compound	symmetry	theory	remark	result
LaNiAs	C2/m, #12	ML-r2SCAN meta-GGA	-	min. plasma freq. 1.5 eV
PrZn2Al2	I4/mmm, #139	ML-r2SCAN meta-GGA	4f moments left out	magnetization M 0.00 μB/atom
PaOF3	P212121	ML-r2SCAN meta-GGA	-	maximum effective transverse piezoelectric coefficient e31,f 0.5 C/m2
Ba6MgZn2	Immm, #71	ML-r2SCAN meta-GGA	-	spin-orbit-corrected cohesive energy E_coh 2.0 eV/atom
NdPt2P2	P4/nmm	ML-r2SCAN meta-GGA	-	absorption cross section per unit volume of a small sphere in water from 400 to 700 nm 14 μm²/μm³
FeAlIrPt6	P-31c, #163	ML-r²SCAN+U	probably metallic, and in good metals electrons carry most of the heat	κL,min 0.8 W/m·K
Zn2BeCeS4	I-42m, #121	ML-r2SCAN meta-GGA	-	spin-orbit-corrected cohesive energy E_coh 4.1 eV/atom
AgNb4In	C2/m, #12	ML-r2SCAN meta-GGA	-	imaginary part of the interband dielectric function at 0.5 eV 74
Sb3AsTe6	R3m, #160	ML-HSE06+D3	-	average volume per atom 30 Å³/atom
MgBeGe2As4	I-4, #82	ML-r²SCAN and r²SCAN+rVV10	-	maximum polar-mode LO frequency ωLO 472 cm-1
RbRaPO4	P21/m	ML-r2SCAN meta-GGA	-	ΔE to next CB 1.4 eV
MgFeAcO4	P4122, #91	ML-r²SCAN+U	-	ΔE to next CB (same spin) 0.0 eV